crystal  symmetry  theory  bulk over shear modulus
Cu3MgSe4  I-42m, no. 121  ML-r2SCAN  5.67